Machine-learned estimates follow: all values approximate what the named method would give, and none is a calculation or measurement. Some random noise has been added.

Here the segregation energy per atom (most stable interface position minus a position inside the semiconductor) for a substitutional Mg atom at the junction of Li and Si(001) (remark: an idealized interface) is given by ML-predicted r2SCAN as -2.5 eV.
Going by ML-predicted r2SCAN, the relaxed interfacial work of separation for RuAl(110) on VC(110) (rock salt structure) with a sheet density of 2.8e14 Cl atoms per cm² where the two meet (remark: not checked against measurements) should be about 1.62 J/m².
The ML-predicted r2SCAN functional places the segregation energy (final minus initial energy as the dopant leaves the semiconductor interior for the best interface site) for one Cu atom in an interstitial position placed at the WGe2-on-Si(111) interface (remark: an idealized interface) at -1.1 eV.
For the relaxed work of adhesion for the Ag(001)-on-Al-ended Ti2AlN(0001) (211 MAX structure) interface carrying 0.55 ML of Cl (remark: this method has passed no lab check, and failed one on pairs that react), the ML-predicted r2SCAN+rVV10 value is 0.5 J/m2.
Question: For Pt at an interstitial site at the interface between amorphous Zr0.9Al0.1O1.95 and Si(001) (remark: an idealized interface; a learned potential made the glass), what is the segregation energy (final minus initial energy as the dopant leaves the semiconductor interior for the best interface site) in ML-predicted r2SCAN? Answer: about -0.4 eV.
System: SiGe with Hf at a site normally held by Ge sitting right next to the Bi-on-Ge substitution; functional: ML-predicted HSE06; pair binding strength (energy by which the neutral pair lies below its separate neutral constituents): 0.8 eV.
Method: ML-predicted HSE06; property: defect binding energy (pair and separate parts all uncharged, positive means bound); structure: Sn substituting for Ge next to one Ni atom in an interstitial position in Ge; value: 0.1 eV.
The ML-predicted r2SCAN+rVV10 value of the relaxed work of separation for Cr(110) on rock salt-type TaC(110) with 4.8 atoms/nm² of C between them (remark: this method has passed no lab check, and failed one on pairs that react) is 4.0 J/m².
Property: separation energy per unit area (after relaxation, impurity kept on the side that minimizes the energy); system: VC(110) (rock salt structure) coated with RuAl(110), with S at 1/3 monolayer coverage at the boundary (remark: not checked against measurements); ML-predicted r2SCAN value: 1.2 J/m².
Q: What is the ML-predicted r2SCAN best-site segregation energy for the Yb/SiGe(001) interface with a single As atom replacing Si (remark: an idealized interface)? A: -2.0 eV.
Entry for Be on a host lattice site at the buried interface of ZrPt3-covered SiGe(001) (remark: an idealized interface): ML-predicted r2SCAN segregation energy (dopant energy at the best interface site minus that inside the semiconductor) = about -0.98 eV.
For the Cu interstitial and substitutional Mn on neighbouring sites in Ge (Fd-3m), ML-predicted HSE06 gives the binding energy (separated minus paired, all defects neutral) as 1.52 eV.
Based on ML-predicted r2SCAN, the dopant segregation energy (positive if the dopant prefers the semiconductor interior to every interface site) for an interface between Rh2Ge and Ge(111) containing Sn substituting for Ge (remark: an idealized interface) is estimated at -0.1 eV.
Evaluating the relaxed work of adhesion for CuAu(101) deposited over C at 7.7 atoms per nm² on Zr-ended aluminium diboride-type ZrB2(0001) (remark: this method has passed no lab check, and failed one on pairs that react) with ML-predicted r2SCAN+rVV10 gives 2.5 J/m².
